Task: estimate the ML-r²SCAN result for AgPtFeO4 (Imma, no. 74) (T = 300 K).
Answer: κL (isotopically pure) 5.4 W/(m K)

Task: estimate the ML-r²SCAN result for DyPdPb (P-62m, no. 189).
Answer: modulus of rigidity 38.8 GPa

Task: estimate the ML-r²SCAN result for the (101) surface of RhW4Ge3 (I4/mcm).
Answer: E_vac − EF 4.64 eV

Task: estimate the ML-r²SCAN result for crystalline MoVN2/ZrO2, with 4.5 O/nm² at the interface (remark: a learned potential made the glass; this method failed a lab check).
Answer: effective workfunction Φ_eff 5.03 eV

Q: What does ML-r²SCAN give for Ba2Sr5In2Ag4 (R3m, no. 160)?
A: The bulk elastic modulus is 22.8 GPa.

Task: estimate the ML-r²SCAN result for the (021) surface of Zr4RhC2 (Cmcm).
Answer: surface energy per unit area 2.10 J/m2

Task: estimate the ML-r²SCAN result for Pd2Ga on AlGaN2(10-10).
Answer: interface energy per unit area 1.96 J/m2

Q: What does an ML model of a learned potential give for amorphous Si67Y26Ta7 oxynitride with 12% N?
A: The mass density is 3.55 g/cm^3.

Task: estimate the ML-r2SCAN+U result for Cd2BiTaO6 (P42nm) (at 300 K).
Answer: κL (isotopically pure) 1.93 W/(m K)

Q: What does ML-r2SCAN+rVV10 give for amorphous La2O3/Y2O3-doped SiO2 (15.5 mol% La2O3 and 3.6 mol% Y2O3) (remark: a learned potential made the glass)?
A: The mass density is 3.72 g/cm^3.

Q: What does ML-r2SCAN with HSE06 band edges give for C on O's site in GeO2 (Pbcn) (remark: further charges may be stable)?
A: The ε(+/0) − Ev is 2.30 eV.

Q: What does ML-r2SCAN with HSE06's shift give for a-Hf0.85Al0.15OxNy (N/(N+O) = 0.18) (remark: a learned potential made the glass; this method failed a lab check)?
A: The estimated optical band gap (Tauc) is 4.10 eV.

Task: estimate the ML-r2SCAN with HSE06 band edges result for cobalt at the lithium position in Li2(OH)I (Pnma, no. 62) (remark: further charges may be stable).
Answer: ε(+/0) − Ev 3.02 eV

Q: What does ML-PBEsol+U give for CuTa2S6 (C2/c, no. 15) (remark: without LO-TO splitting)?
A: The highest phonon wavenumber at q = 0 (without LO–TO splitting) is 414 cm-1.

Q: What does ML-r²SCAN give for Na2BeGeAs2 (P3m1, no. 156) (remark: without LO-TO splitting)?
A: The highest phonon wavenumber at q = 0 (without LO–TO splitting) is 482 cm-1.

Task: estimate the ML-r2SCAN with HSE06's shift result for a-MgO-HfO2-ZrO2 (34 mol% HfO2 and 19 mol% ZrO2, balance MgO) (remark: a learned potential made the glass; this method failed a lab check).
Answer: estimated optical band gap (Tauc) 5.47 eV

Task: estimate the ML-r²SCAN result for Ag2SnSe2S (Cc, no. 9).
Answer: estimated energy gap 0.28 eV

Task: estimate the ML-HSE result for iridium at the zinc position in ordered Cd0.8Zn0.2Te (R3m, no. 160) (remark: further charges may be stable).
Answer: ε(+/0) − Ev 0.27 eV

Task: estimate the ML-r2SCAN+rVV10 result for a-C0.95H0.05 (2.799 g/cc) (remark: a learned potential made the glass).
Answer: Young's modulus (Y) 542 GPa

Q: What does ML-r²SCAN give for Cd2(SO4)(OH)2 (P21/c, no. 14)?
A: The me* is 0.44 m_0.

Task: estimate the ML-r2SCAN+rVV10 with HSE06 band edges result for Au(111) on Ta2O5(110) (B-type pentoxide structure).
Answer: n-type Schottky barrier 2.71 eV

Task: estimate the ML-r2SCAN+rVV10 result for the (310) surface of FeAl6Ge4S12 (I-43m, no. 217).
Answer: surface energy per unit area 0.79 J/m2

Task: estimate the ML-r2SCAN with hybrid band edges result for a Hf0.9Be0.1O1.9/single-layer WS2 stack (remark: a learned potential made the glass; this method failed a lab check).
Answer: electron barrier height 1.98 eV

Task: estimate the ML-r²SCAN result for Pb3V4O13 (P-1).
Answer: estimated energy gap 2.52 eV

Task: estimate the ML-r2SCAN+rVV10 with HSE06 band edges result for the P42/mnm TaO2(100)/I4/mmm Ba2ZrO4(001) contact (remark: this method failed a lab check).
Answer: n-type Schottky barrier 2.75 eV

Task: estimate the ML-r²SCAN result for crystalline Nb3Ta/HfO2 (remark: a learned potential made the glass).
Answer: unrelaxed work of adhesion 3.03 J/m2

Task: estimate the ML-r²SCAN result for a dilute W solute in Pt (Fm-3m).
Answer: impurity solution energy relative to its pure element -1.91 eV

Q: What does ML-r2SCAN+rVV10 give for a-Sr0.47Hf0.33Mg0.2OxNy (N/(N+O) = 0.07) (remark: a learned potential made the glass)?
A: The formation energy is -3.19 eV atom⁻¹.

Q: What does ML-r²SCAN give for RaLa5Ti4Cu3O21 (P21/c, no. 14)?
A: The estimated energy gap is 0.77 eV.

Q: What does ML-DD-RSH-CAM give for a tantalum-on-zinc antisite defect in Zn2TaN3 (Cmc21, no. 36) (remark: further charges may be stable)?
A: The ε(+/0) − Ev is 3.45 eV.

Task: estimate the ML-r²SCAN result for Na2Ca2Gd2CrF15 (P3).
Answer: E_form -3.84 eV atom⁻¹

Task: estimate the ML-r²SCAN result for HfB2 on O-terminated diamond(111).
Answer: interface energy per unit area -5.25 J/m2